| Crystal | Space group | Case | Method | Remark | Result |
|---|---|---|---|---|---|
| silver cadmium scandium telluride (AgCdScTe3) | P21, No. 4 | - | ML-r2SCANh | - | electronic permittivity 8.5 |
| ZnO | F-43m | Mn on Zn's site | an ML model of the study of a defect (r2SCAN, against HSE06's band edges) | further charges may be stable | defect's formation energy in mid-gap, under the growth that favours it -0.20 eV |
| bilayer AcAgP2Se6 | - | - | ML-r2SCAN+rVV10 | this method failed a lab check | work of separation 0.264 J/m² |
| C8H12Br2O4 | P21/c, No. 14 | - | ML-r2SCAN+rVV10 | - | hole mass 7.4 m_e |
| Hf3Mg gate electrode on a-ZrO2 | - | - | ML-r²SCAN | a learned potential made the glass | unrelaxed work of separation 3.38 J/m² |
| lithium cadmium aluminum selenide (LiCd2AlSe4) | I-42m, No. 121 | neutral Al vacancy (V_Al), Al-rich conditions | ML-r2SCAN+rVV10 | - | defect formation energy 5.49 eV |
| cesium rubidium mercury chloride (CsRbHgCl4) | P21/m, No. 11 | - | ML-r2SCAN+rVV10 | - | predicted band gap 3.31 eV |
| La8Ir24Pd15In | Cmm2 | (001) surface | ML-r²SCAN | - | surface energy 1.78 J/m² |